Estimated by a model fitted to DFT

Compound	Functional	Interfacial work of separation [J/m^2]
orthorhombic Ru4Si3(010) covered by hexagonal Ta5N6(0001)	estimated r2SCAN+rVV10	3.16